# Estimates from a network trained on simulations for possibly hypothetical materials (not simulated directly)

- Al0.5625Ga0.4375As0.9375P0.0625/AlP on GaAs(110): ML-HSE06 + SOC (remark: this method failed a lab check) ΔE$_v$ (first layer relative to the second layer) 0.59 eV
- glassy Se$_{0.71}$Hf$_{0.15}$Ge$_{0.14}$: ML-r²SCAN+rVV10 (remark: a learned potential made the glass) Young modulus 21.3 GPa